Surrogate-model predictions

{"compound": "film of cubic La2Hf2O7(110) on orthorhombic YFeO3(001)", "method": "estimated r2SCAN+rVV10", "work of separation [J/m²]": 1.28}
{"compound": "film of body-centered cubic W(110) on columbite-type CaNb2O6(100)", "method": "estimated r2SCAN+rVV10", "remark": "this method failed a lab check: work of separation", "work of separation [J/m²]": 0.44}
{"compound": "film of body-centered cubic W(111) on hexagonal NbN(10-10)", "method": "estimated r2SCAN+rVV10", "work of separation [J/m²]": 3.22}
{"compound": "Ni(001) on a Mg-terminated MgB2(0001) substrate", "method": "estimated r2SCAN+rVV10", "remark": "this method has passed no lab check, and failed one on pairs that react", "work of separation [J/m²]": 3.54}
{"compound": "film of cubic NiMnSb(100) on TaN(10-10) [P-62m]", "method": "estimated r2SCAN+rVV10", "work of separation [J/m²]": 3.4}
{"compound": "film of Fe2P-type Pd2Si(10-10) on tetragonal MnPd(101)", "method": "estimated r2SCAN+rVV10", "work of separation [J/m²]": 3.06}
{"compound": "film of cubic FeNi3(110) on tetragonal Nb3Si2(110)", "method": "estimated r2SCAN+rVV10", "work of separation [J/m²]": 5.15}
{"compound": "film of orthorhombic Ir2Si(100) on t-HfO2(100)", "method": "estimated r2SCAN+rVV10", "remark": "this method failed a lab check: work of separation", "work of separation [J/m²]": 1.97}
{"compound": "film of trigonal Hf2N2S(0001) on trigonal MgCl2(0001)", "method": "estimated r2SCAN+rVV10", "work of separation [J/m²]": 0.34}
{"compound": "Ru(0001) on a baddeleyite-structured ZrO2(001) substrate", "method": "estimated r2SCAN+rVV10", "remark": "this method failed a lab check: a work of adhesion's change between two substrates", "work of separation [J/m²]": 1.69}
{"compound": "Bi(0001) on Na2O(110) (antifluorite structure)", "method": "estimated r2SCAN+rVV10", "remark": "this method failed a lab check: a work of adhesion's change between two substrates", "work of separation [J/m²]": 0.5}
{"compound": "film of hexagonal MgB2(10-11) on hexagonal CdSe(0001)B", "method": "estimated r2SCAN+rVV10", "remark": "this method failed a lab check: work of separation", "work of separation [J/m²]": 1.2}
{"compound": "film of hexagonal Ru7B3(11-20) on rutile-type IrO2(110)", "method": "estimated r2SCAN+rVV10", "work of separation [J/m²]": 3.18}
{"compound": "film of tetragonal Mo2B(211) on hexagonal ScB2(10-11)", "method": "estimated r2SCAN+rVV10", "work of separation [J/m²]": 4.09}
{"compound": "film of hexagonal Sc2O2S(0001) on cubic GaSb(110)", "method": "estimated r2SCAN+rVV10", "work of separation [J/m²]": 0.24}
{"compound": "In(101) on a TaSi2(10−11) substrate", "method": "estimated r2SCAN+rVV10", "remark": "this method has passed no lab check, and failed one on pairs that react", "work of separation [J/m²]": 1.7}